These notes report only estimates from a machine-learned model of what the named methods would give, not calculations or measurements. Some random noise has been added.

For reference, the ML-estimated r2SCAN energy of segregation (dopant at the optimal interface site minus dopant in the semiconductor) for an interstitial vanadium atom at the interface of Ir on Si(110) (remark: an idealized interface) is about -2.0 eV.
The table lists the ML-estimated r2SCAN segregation energy (energy change on moving the dopant from inside the semiconductor to its most stable interface site) for substitutional C on the Si site at the buried interface of Ni3Sn4 (relaxed from COD 2106093)-covered Si(001) (remark: an idealized interface) as -0.9 eV.
ML-estimated r2SCAN segregation energy for a single Se atom replacing Si at the interface that Si(001) forms with ScPd2Ga (remark: an idealized interface): -2.0 eV.
The ML-estimated r2SCAN value of the interfacial segregation energy for N on a host lattice site in the interfacial region of Os/Ge(001) (remark: an idealized interface) is -2.0 eV.
Note that the ML-estimated r2SCAN interfacial segregation energy (energy at the preferred interface site, taking the semiconductor interior as zero) for the Ag interstitial at the interface between amorphous ScTaO4 and Si(001) (remark: an idealized interface; a learned potential made the glass) is -1.8 eV.
For the segregation energy (dopant energy at the best interface site minus that inside the semiconductor) for the As-on-Si substitution at the boundary between Si(110) and a film of ScGe (remark: an idealized interface), the ML-estimated r2SCAN value is -1.3 eV.
The ML-estimated r2SCAN result for the dopant segregation energy (best interface site relative to the semiconductor interior, negative if the interface is preferred) of an extra N atom between lattice sites at the boundary between Si(001) and a film of amorphous La2O3 (remark: an idealized interface; a learned potential made the glass) is -1.5 eV.
The ML-estimated r2SCAN dopant segregation energy (best interface site relative to the semiconductor interior, negative if the interface is preferred) for V3Si on SiGe(110) with an extra Ti atom between lattice sites at the interface (remark: an idealized interface) is -2.0 eV.
The value we adopt for the ML-estimated r2SCAN solute segregation energy (energy with the dopant at its preferred interface site less that with it in the semiconductor) of P occupying one Si site at the interface that Si(001) forms with Eu (remark: an idealized interface) is -1.44 eV.
The predicted dopant segregation energy (positive if the dopant prefers the semiconductor interior to every interface site) for the Sb-on-Si substitution at the interface between CuS2 and Si(110) (remark: an idealized interface), using ML-estimated r2SCAN, is -0.69 eV.
The dopant segregation energy for a single Fe interstitial sitting between the Pt2Ge film and the Si(001) surface (remark: an idealized interface), according to ML-estimated r2SCAN, is -1.7 eV.
With exchange and correlation described by ML-estimated r2SCAN, the dopant segregation energy (best interface site relative to the semiconductor interior, negative if the interface is preferred) for Sn on a host lattice site sitting between the Nb3Sn film and the Si(001) surface (remark: an idealized interface) is -0.85 eV.
Applied to Ti5Si3 on Ge(001) with interstitial Mn at the interface (remark: an idealized interface), ML-estimated r2SCAN gives the interface segregation energy as -3.46 eV.
We consider the Pd interstitial at the Ni2Ge/Ge(001) interface (remark: an idealized interface), for which the ML-estimated r2SCAN segregation energy (best interface site versus semiconductor bulk, negative values favour pile-up) is -2.4 eV.
The energy of segregation (dopant at the optimal interface site minus dopant in the semiconductor) for BaSi6 (relaxed from COD 8103027) on Si(001) with S at a site normally held by Si at the interface (remark: an idealized interface), according to ML-estimated r2SCAN, is about -3.10 eV.
Property: interface segregation energy; system: the IrO2 (rutile type)/Si(111) heterointerface hosting the In_Si substitutional defect (remark: an idealized interface); ML-estimated r2SCAN value: about -2.3 eV.
The ML-estimated r2SCAN functional places the interfacial dopant segregation energy for the P_Ge substitutional defect at the Rh/Ge(110) interface (remark: an idealized interface) at -1.5 eV.
The predicted interfacial segregation energy (energy at the preferred interface site, taking the semiconductor interior as zero) for Zn on the Ge sublattice placed at the ZrRu (relaxed from COD 1539013)-on-Ge(111) interface (remark: an idealized interface), using ML-estimated r2SCAN, is -0.93 eV.
